Estimates for ideal, clean interfaces

* cubic FeCo (110) on top of orthorhombic BaTiO<sub>3</sub> (010): ML-estimated r²SCAN+rVV10 (remark: this method failed a lab check: work of separation) work per unit area to separate the interface into two free surfaces 1.5 J m-2
* hexagonal Sc<sub>5</sub>Ge<sub>3</sub> (0001) on top of hexagonal Ni<sub>3</sub>N (0001): ML-estimated r²SCAN+rVV10 work per unit area to separate the interface into two free surfaces 3.9 J m-2